A fitted model's guesses for possibly hypothetical materials.

formula	space group	method	remark	band gap Eg neglecting spin-orbit coupling (r2SCAN) [eV]
Nd3Ga5GeO14	P321	ML-r²SCAN	4f levels left out	4.24